ML-r2SCAN gives amorphous Co47Hf30P17Si6 oxide (remark: a learned potential made the glass) an ε(0) of 11.5. ML-r2SCAN predicts that amorphous Si₀.₆Al₀.₄O₀.₅₇N₀.₈₂ (remark: a learned potential made the glass) has an ε(0) of 8.3. ML-r2SCAN predicts that amorphous Si79Fe17Sr4 oxynitride with 19% N (remark: a learned potential made the glass) has an ε(0) of 6.05. ML-r2SCAN predicts that amorphous 70.1SiO₂·23.4B₂O₃·6.5Y₂O₃ (remark: a learned potential made the glass) has an ε(0) of 4.80. ML-r2SCAN predicts that amorphous Si58Al42 oxynitride with 52% N (remark: a learned potential made the glass) has an ε(0) of 8.1. ML-r2SCAN gives amorphous Si₀.₆₃B₀.₂₉La₀.₀₈O₁.₃₄₃N₀.₃₁₅ (remark: a learned potential made the glass) an ε(0) of 5.83. ML-r2SCAN gives amorphous Al₀.₈₅Si₀.₁₅O₀.₈₃₇N₀.₄₉₂ (remark: a learned potential made the glass) an ε(0) of 9.0. ML-r2SCAN predicts that amorphous Si57Zr26Al17 oxide (remark: a learned potential made the glass) has an ε(0) of 7.28. ML-r2SCAN predicts that amorphous Nb₂₁Se₆₉S₁₀ (remark: a learned potential made the glass) has an ε(0) of 12.5. ML-r2SCAN gives amorphous Si95La5 oxynitride with 63% N (remark: a learned potential made the glass) an ε(0) of 8.0. ML-r2SCAN gives amorphous 58MgO·27ZnO·15TiO₂ (remark: a learned potential made the glass) an ε(0) of 13.3. ML-r2SCAN predicts that amorphous Ge30As58Te12 (remark: a learned potential made the glass) has an ε(0) of 20.6. ML-r2SCAN predicts that amorphous Zr63Hf26La11 oxide (remark: a learned potential made the glass) has an ε(0) of 23.0. ML-r2SCAN predicts that amorphous Zr56La44 oxide (remark: a learned potential made the glass) has an ε(0) of 24.7. ML-r2SCAN predicts that amorphous 31.9Ta₂O₅·61.1MgO·6.9Lu₂O₃ (remark: a learned potential made the glass) has an ε(0) of 15.4. ML-r2SCAN gives amorphous 53.6SnO₂·34.6ZnO·7.3Ga₂O₃·4.5Al₂O₃ (remark: a learned potential made the glass) an ε(0) of 13.8. ML-r2SCAN predicts that amorphous 48Ga₂O₃·23.6SiO₂·9.4In₂O₃·18.9ZnO (remark: a learned potential made the glass) has an ε(0) of 10.7. ML-r2SCAN predicts that amorphous Si₀.₅₂B₀.₃₉Ba₀.₀₉O₁.₅₉N₀.₀₈₄ (remark: a learned potential made the glass) has an ε(0) of 5.02. ML-r2SCAN gives amorphous Ga₂₃B₂₁Te₂₀S₃₆ (remark: a learned potential made the glass) an ε(0) of 10.9. ML-r2SCAN gives amorphous Hf71Te23Fe6 oxide (remark: a learned potential made the glass) an ε(0) of 17.9. ML-r2SCAN gives amorphous Nb78Al22 oxide (remark: a learned potential made the glass) an ε(0) of 18.3. ML-r2SCAN predicts that amorphous 51ZnO·26SiO₂·18SnO₂·5WO₃ (remark: a learned potential made the glass) has an ε(0) of 10.7. ML-r2SCAN predicts that amorphous Ga₇₃Ge₁₅Te₁₂ (remark: a learned potential made the glass) has an ε(0) of 21.1. ML-r2SCAN predicts that amorphous Zn83Al10In7 oxide (remark: a learned potential made the glass) has an ε(0) of 12.0.